ML estimates for real and hypothetical materials (not calculations).

We ran ML-r²SCAN+rVV10 with HSE06 band edges on ThIr₅(0001)/Sc₂Te₃(001) (remark: this method failed a lab check) and found that its n-type Schottky barrier is 0.22 eV.
We ran ML-r²SCAN+rVV10 with HSE06 band edges on Fm-3m ScSe(100) on Pnma LaScO3(001), fit 2 (remark: this method failed a lab check) and found that its n-type Schottky barrier is 1.53 eV.
We ran ML-r²SCAN+rVV10 with HSE06 band edges on ScGe(010)/SrO(100) (remark: this method failed a lab check) and found that its n-type Schottky barrier is 0.52 eV.
When P63/mmc Pt2B(0001) on Pna21 ZnSiN2(010) is calculated with ML-r²SCAN+rVV10 with HSE06 band edges (remark: this method failed a lab check), the n-type Schottky barrier is 2.64 eV.
When Ho(101̄1)/GeAsSe(001) is calculated with ML-r²SCAN+rVV10 with HSE06 band edges (remark: this method failed a lab check; 4f levels left out), the n-type Schottky barrier is 1.32 eV.
We ran ML-r²SCAN+rVV10 with HSE06 band edges on P63/mmc Ti2AlN(10-10) on P-3m1 BaMg2As2(10-11) (remark: this method failed a lab check) and found that its n-type Schottky barrier is 0.38 eV.
We ran ML-r²SCAN+rVV10 with HSE06 band edges on PtSe₂(0001)/ZnGeAs₂(110) (remark: this method failed a lab check) and found that its n-type Schottky barrier is 0.69 eV.
We ran ML-r²SCAN+rVV10 with HSE06 band edges on MgAu(100)/triclinic HfZrO₄(101) [baddeleyite (-101)] (remark: this method failed a lab check) and found that its n-type Schottky barrier is 0.77 eV.
We ran ML-r²SCAN+rVV10 with HSE06 band edges on Fm-3m Ag(100) on R-3m RbYS2(10-14) (remark: this method failed a lab check) and found that its n-type Schottky barrier is 0.81 eV.
When NbB₂(101̄1)/ZrSe₃(001) is calculated with ML-r²SCAN+rVV10 with HSE06 band edges (remark: this method failed a lab check), the n-type Schottky barrier is 0.17 eV.
We ran ML-r²SCAN+rVV10 with HSE06 band edges on Ag(110)/ZnWO₄(010) (remark: this method failed a lab check) and found that its n-type Schottky barrier is 0.45 eV.
We ran ML-r²SCAN+rVV10 with HSE06 band edges on PrMg₂(100)/BaO₂H₂(101̄) (remark: this method failed a lab check; 4f levels left out) and found that its n-type Schottky barrier is 1.51 eV.
When AlB2-type YSi₂(112̄0)/CdCl₂(0001) is calculated with ML-r²SCAN+rVV10 with HSE06 band edges (remark: this method failed a lab check), the n-type Schottky barrier is 0.03 eV.
When Pt₂Si₃(0001)/NaF(100) is calculated with ML-r²SCAN+rVV10 with HSE06 band edges (remark: this method failed a lab check), the n-type Schottky barrier is 2.62 eV.
We ran ML-r²SCAN+rVV10 with HSE06 band edges on Nb₃Si₂(100)/orthorhombic BaTiO₃(100) (remark: this method failed a lab check) and found that its n-type Schottky barrier is 0.29 eV.
We ran ML-r²SCAN+rVV10 with HSE06 band edges on P63/mmc Ru(0001) on Fddd Sc2Se3(001) (remark: this method failed a lab check) and found that its n-type Schottky barrier is 0.18 eV.
We ran ML-r²SCAN+rVV10 with HSE06 band edges on CuSe₂(010)/PbZrO₃(001) (remark: this method failed a lab check) and found that its n-type Schottky barrier is 2.89 eV.
When TmAu(110)/Zn₂SnO₄(010) [spinel (110)] is calculated with ML-r²SCAN+rVV10 with HSE06 band edges (remark: this method failed a lab check; 4f levels left out), the n-type Schottky barrier is -0.11 eV.
We ran ML-r²SCAN+rVV10 with HSE06 band edges on ThSe(100)/AlInP₂(001) [zincblende (100)] (remark: this method failed a lab check) and found that its n-type Schottky barrier is 0.75 eV.
When Pm-3m ScAl3(110) on Fm-3m CaS(100) is calculated with ML-r²SCAN+rVV10 with HSE06 band edges (remark: this method failed a lab check), the n-type Schottky barrier is 0.58 eV.
When P63/mmc Sm(0001) on Fm-3m Mg2Sn(111) is calculated with ML-r²SCAN+rVV10 with HSE06 band edges (remark: this method failed a lab check; 4f levels left out), the n-type Schottky barrier is -0.10 eV.
We ran ML-r²SCAN+rVV10 with HSE06 band edges on Al(111)/BaWO₄(112), fit 3 (remark: this method failed a lab check) and found that its n-type Schottky barrier is 1.14 eV.
When Pm-3m YMg(100) on P42/mbc SeO2(100) is calculated with ML-r²SCAN+rVV10 with HSE06 band edges (remark: this method failed a lab check), the n-type Schottky barrier is 1.76 eV.
We ran ML-r²SCAN+rVV10 with HSE06 band edges on Sr₂Ru₃O₁₀(100)/InF₃(011̄2) (remark: this method failed a lab check) and found that its n-type Schottky barrier is 0.67 eV.